Formula & Symmetry & Functional & Coefficient α of the SOC-induced valence-band spin splitting [eV Å] \\
\hline
Ca3GaN3 & P6_3/m, No. 176 & ML-r2SCAN + SOC & 0.0000 \\
Na3IBr2 & P-43m, No. 215 & ML-r2SCAN + SOC & 0.0537 \\